- MgGd2H8 in Immm: ML-DFT (r2SCAN) mean electron mass 1.19 m_e
- O(111) slab in Fm-3m: ML-RPBE adsorption energy of N by RPBE 1.78 eV
- Ba3Al3SiB3O14 in P4/ncc: ML-DFT (r2SCAN) mean lattice thermal conductivity with one isotope of each element at 300 K by the Boltzmann equation in r2SCAN 4.1 W/(m K)
- non-crystalline P2O5–ZrO2 (58.7 mol% P2O5, 41.3 mol% ZrO2): ML-DFT (r2SCAN) (remark: a learned potential made the glass) static dielectric constant 7.29
- TaV electrode on Al2O3: ML-DFT (r2SCAN) (remark: a learned potential made the glass; this method failed a lab check) effective work function 3.83 eV
- F in Pt at 900 K: ML-DFT (r2SCAN) free energy of segregation to grain boundaries -0.57 eV
- BiIn3S4 in Cc, interstitial C: an ML model of the study of a defect (r2SCAN+rVV10, against HSE06's band edges) (remark: further charges may be stable) defect's formation energy in mid-gap, under the growth that favours it 2.64 eV
- YTmAg2Te4 in P-1: ML-r2SCAN+rVV10 (remark: without LO-TO splitting) top optical phonon 163 cm-1
- Mg5BeSn6O18 in C2/c: ML-DFT (r2SCAN) electronic permittivity 3.45
- NaTaN2(101) slab in I-42d: an ML model of the study of adsorption in HSE06+D4 (starting from r2SCAN's structures) adsorption energy of H by HSE06+D4 -1.84 eV
- H24C25Br4O6 in P-1, temperature: 300 K: ML-DFT (r2SCAN) isotopically pure lattice thermal conductivity 1.08 W/(m K)
- amorphous Sb29Si8Se27Te36: ML-r2SCAN with HSE06's shift (remark: a learned potential made the glass; this method failed a lab check) estimated Tauc gap 1.04 eV